crystal; theory; remark; n-type Schottky barrier height [eV]
monolayer InSe on VSe2; ML-r2SCAN+rVV10 with HSE06 band edges; this method failed a lab check; 1.05
IrTe2/1L MoSSe (Se side down) contact; ML-r2SCAN+rVV10 with HSE06 band edges; this method failed a lab check; 1.16
PtTe/1L α-In2Se3 (octahedral In down) contact; ML-r2SCAN+rVV10 with HSE06 band edges; this method failed a lab check; -0.22
In(101)/1L WSe2 contact; ML-r2SCAN+rVV10 with HSE06 band edges; this method failed a lab check; 0.52
Ru(10-11)/1L HfSe2 contact; ML-r2SCAN+rVV10 with HSE06 band edges; this method failed a lab check; 0.29
Ta(100)/1L GeS contact; ML-r2SCAN+rVV10 with HSE06 band edges; this method failed a lab check; 1.16
monolayer α-In2Se3 (tetrahedral In down) on ZrN(100); ML-r2SCAN+rVV10 with HSE06 band edges; this method failed a lab check; -0.02
PdTe2/1L MoSi2N4 contact; ML-r2SCAN+rVV10 with HSE06 band edges; this method failed a lab check; 1.09
AuAl2(111)/1L SnO contact; ML-r2SCAN+rVV10 with HSE06 band edges; this method failed a lab check; 1.62
Ru(0001)/1L WSSe (Se side down) contact; ML-r2SCAN+rVV10 with HSE06 band edges; this method failed a lab check; 0.98
monolayer phosphorene on Pd(110); ML-r2SCAN+rVV10 with HSE06 band edges; this method failed a lab check; 0.59
monolayer MoSi2N4 on Ta(110); ML-r2SCAN+rVV10 with HSE06 band edges; this method failed a lab check; 0.61
Y(0001)/1L phosphorene contact; ML-r2SCAN+rVV10 with HSE06 band edges; this method failed a lab check; 0.70
Ti2CCl2/1L ZrNCl contact; ML-r2SCAN+rVV10 with HSE06 band edges; this method failed a lab check; 0.27
monolayer Bi2Te3 on In(101); ML-r2SCAN+rVV10 with HSE06 band edges; this method failed a lab check; -0.78
MoSi2(110)/1L InSe contact; ML-r2SCAN+rVV10 with HSE06 band edges; this method failed a lab check; 0.24
monolayer BiOCl on graphite; ML-r2SCAN+rVV10 with HSE06 band edges; this method failed a lab check; -0.01
Pb(100)/1L MoSi2N4 contact; ML-r2SCAN+rVV10 with HSE06 band edges; this method failed a lab check; 0.20
monolayer PtTe2 on CuZn(110); ML-r2SCAN+rVV10 with HSE06 band edges; this method failed a lab check; 0.75
As(0001)/1L α-In2Se3 (tetrahedral In down) contact; ML-r2SCAN+rVV10 with HSE06 band edges; this method failed a lab check; 0.57
RuAl(110)/1L MoSi2N4 contact; ML-r2SCAN+rVV10 with HSE06 band edges; this method failed a lab check; 0.62
monolayer MoSi2N4 on RhTe2; ML-r2SCAN+rVV10 with HSE06 band edges; this method failed a lab check; 1.43
CoSi2(111)/1L BiOBr contact; ML-r2SCAN+rVV10 with HSE06 band edges; this method failed a lab check; 0.07
HfSiS/1L WSSe (Se side down) contact; ML-r2SCAN+rVV10 with HSE06 band edges; this method failed a lab check; 1.48
monolayer BiOBr on Ni(100); ML-r2SCAN+rVV10 with HSE06 band edges; this method failed a lab check; -0.50
monolayer Bi2Te3 on 1T-TaSe2; ML-r2SCAN+rVV10 with HSE06 band edges; this method failed a lab check; -0.08
TiN(100)/1L HfSe2 contact; ML-r2SCAN+rVV10 with HSE06 band edges; this method failed a lab check; 0.14
monolayer SnSe2 on NiSi2(111); ML-r2SCAN+rVV10 with HSE06 band edges; this method failed a lab check; 0.02
RuAl(110)/1L MoSSe (S side down) contact; ML-r2SCAN+rVV10 with HSE06 band edges; this method failed a lab check; 0.67
monolayer BiOI on CoSi2(111); ML-r2SCAN+rVV10 with HSE06 band edges; this method failed a lab check; 0.06
Td-WTe2/1L antimonene contact; ML-r2SCAN+rVV10 with HSE06 band edges; this method failed a lab check; 1.32